Machine-learning estimates, not calculations

Q: What does ML-r2SCAN+rVV10 give for cubic Li2Te(111) with a L12 ThRh3(110) overlayer (remark: this method failed a lab check: work of separation)?
A: The interfacial work of separation is 1.78 J/m^2.

Task: estimate the ML-r2SCAN+rVV10 result for a film of Co(0001) on VSi-terminated V3Si(001) (remark: this method has passed no lab check, and failed one on pairs that react).
Answer: interfacial work of separation 4.69 J/m^2

Task: estimate the ML-r2SCAN+rVV10 result for orthorhombic PdSi(101) with a cubic MgAu(111) overlayer.
Answer: interfacial work of separation 2.2 J/m^2

Task: estimate the ML-r2SCAN+rVV10 result for a film of Na(110) on quartz-structured SiO2(0001) (remark: this method failed a lab check: a work of adhesion's change between two substrates).
Answer: interfacial work of separation 0.36 J/m^2

Task: estimate the ML-r2SCAN+rVV10 result for hexagonal Nb3S4(10-10) with a cubic Mo3Si(110) overlayer.
Answer: interfacial work of separation 2.58 J/m^2

Q: What does ML-r2SCAN+rVV10 give for SnSe(100) (Pnma) with a tetragonal Pr2O2Te(101) overlayer?
A: The interfacial work of separation is 0.57 J/m^2.

Task: estimate the ML-r2SCAN+rVV10 result for monoclinic Gd3BiO3(100) with a tetragonal TiAl3(001) overlayer (remark: this method failed a lab check: work of separation).
Answer: interfacial work of separation 2.08 J/m^2

Task: estimate the ML-r2SCAN+rVV10 result for rock-salt HoAs(100) with a cubic Fe3O4(100) overlayer.
Answer: interfacial work of separation 1.98 J/m^2